Machine-learning estimates for possibly hypothetical materials.

Calculations on Ti3Au4Si4 (Immm) with ML-r2SCAN yield a hydrostatic bulk modulus of 145 GPa.
With ML-r2SCAN, we obtain for a neutral Mg-site vacancy (V_Mg) in L12 MgPt3 (Mg-rich) a unrelaxed formation energy of 3.38 eV.
Calculations on Rb3Li2F5 (I4/mmm, no. 139) with ML-r2SCAN shifted to the HSE06 gap yield a refractive index at 589 nm (along c) of 1.43.
Calculations on ScIn7Pd8 (P4/mmm, no. 123) with ML-r2SCAN yield a lowest plasma frequency of 5.02 eV.
With ML-r2SCAN, we obtain for Ag6Ge4Si4BP13 (I-4, no. 82) a predicted least direct gap of 1.00 eV.
Calculations on Hf9Ti4CrRu9N26 (P-4m2, no. 115) with ML-r2SCAN yield a permittivity at 633 nm (ε1) of 8.3.
With ML-r2SCAN, we obtain for K2Sr2(CO3)3 (R3, no. 146) a largest thickness coupling k2 of 3.03 %.
Calculations on IrB (Cmcm, no. 63) with ML-r2SCAN yield a plasmonic quality −ε1/ε2 at 633 nm of 0.02.
Calculations on CrNi27Ga26 (Pm-3m, no. 221) with ML-PBEsol yield a size of the spin polarisation at Fermi level of 3.0 %.
With ML-r2SCAN, we obtain for CaCo2O4 (011) (Pmmn, no. 59) (from the bulk band edges) an electron affinity of 2.97 eV.
With ML-PBEsol, we obtain for Sc8Ga8Fe2Co6C9 (P21/m, no. 11) a largest atomic moment of 0.59 μB.
With ML-r2SCAN, we obtain for Rb3IO5 (Cmcm, no. 63) a gap slope with pressure of 44 meV/GPa.
Calculations on TiNbMn2 (P4/mmm, no. 123) with ML-r2SCAN yield an interband ε2 (2 eV) of 30.0.
Calculations on HoCu4Sn (C2/m, no. 12) with ML-r2SCAN yield an absorption of a small sphere in water (400 to 700 nm) of 16.1 μm²/μm³.
With ML-r2SCAN, we obtain for HfTaNi (Fmmm, no. 69) a permittivity at 633 nm (ε1) of -7.6.
Calculations on Hf2NiGe2 (C2/m, no. 12) with ML-r2SCAN yield an interband ε2 (5 eV) of 11.6.
Calculations on Au5Zn2Ga (Pbam, no. 55) with ML-r2SCAN yield a predicted band gap with spin-orbit coupling of 0.00 eV.
Calculations on CaCd2O3 (Pnma, no. 62) with ML-r2SCAN+rVV10 shifted to the HSE06 gap yield an onset of direct absorption at 10 per μm of 3.57 eV.
Calculations on RbDyZnTe3 (Cmcm, no. 63) with ML-r2SCAN+rVV10 yield an electron mass (along c) of 1.20 m_e.
Calculations on Y2Sn4As10PRh (Amm2, no. 38) with ML-r2SCAN yield a states at the Fermi level of 0.210 per eV per atom.
Calculations on V3PW2O16 (C2/m, no. 12) with ML-r2SCAN+SOC yield a r2SCAN gap with the coupling of 1.54 eV.
With ML-r2SCAN shifted to the HSE06 gap, we obtain for RbBiCd2O4 (I-4m2, no. 119) a predicted onset above band gap of 0.088 eV.
Calculations on MgClF3 (P-6m2, no. 187) with ML-PBE0 yield a net moment of 0.000 μB per atom.
With ML-r2SCAN, we obtain for CaPd2Ga (Fm-3m) a plasmonic quality −ε1/ε2 at 633 nm of 0.88.
Calculations on Mn4Cu16Pd5Au15 (P-3m1) with ML-r2SCAN yield an interband ε2 (1.5 eV) of 14.3.
Calculations on CaMnSi2O6 (Cccm) with ML-r2SCAN+U and HSE06 yield a highest polar longitudinal frequency of 1131 cm-1.
With ML-r2SCAN+U and HSE06, we obtain for Ba3Sc2TeO9 (P63mc, no. 186) a largest longitudinal e of 0.66 C/m².
With ML-r2SCAN, we obtain for Fe2GeSe (I-42d) an electron polaron binding of 14 meV.
Calculations on MgHfCo (P4/nmm, no. 129) with ML-r2SCAN yield a Young's modulus of 107 GPa.
With ML-HSE06, we obtain for Pt at the C position (Pt_C) in SiC (P63mc, no. 186) (remark: further charges may be stable) a transition level below conduction band (+1/0) of 1.34 eV.
With ML-r2SCAN, we obtain for Y3Mg10Zn2Sn7Au2 (Cmmm, no. 65) an interband ε2 (3 eV) of 18.7.
Calculations on Ca3Al4SiPtAu (Pmmn, no. 59) with ML-r2SCAN yield an interband ε2 (1.5 eV) of 18.8.